Rough figures, taken from calculations and perturbed at random.

The approximate HSE06 relative solute energy in bulk Si0.5Ge0.5 (solute in bulk Si taken as zero) for Ga replacing Ge or Si at the interface between Si0.5Ge0.5 and the Si(111) substrate (1.95×10¹⁴ per cm²) (remark: the alloy is an ordered stand-in) is -0.3 eV.
Approximate r2SCAN segregation free energy at grain boundaries (ΔF_seg) for B solute in Cu at 500 K: about -1.74 eV.
If you need the conduction-band edge of the top layer above that of the bottom layer for 1L-MoTe2/1L-MoSe2, approximate r2SCAN+rVV10 with HSE06 band edges gives about -0.12 eV.
The table lists the approximate PBE0 transition level ε(4+/3+) measured from the VBM for a Nb_Hf-N_i pair in monoclinic HfO2 (P21/c) (remark: Nb_Hf–N_i can rearrange into a lower defect) as about 1.3 eV.
Our approximate r2SCAN estimate of the ΔE_seg (bulk Si → interface) for interstitial F at the GaP/Si(001) interface (0.84×10¹⁴ per cm²) is -0.47 eV.
